Neural-network predictions for possibly hypothetical materials (not calculations):

Al host with H solute at T = 550 K by ML-r²SCAN -> grain boundary segregation free energy -0.2 eV
Ta2GaC(0001) (P63/mmc) deposited on RbHgF3(100) (Pm-3m) by ML-r2SCAN+rVV10 with HSE06 band edges (remark: this method failed a lab check) -> Schottky barrier Φn -0.2 eV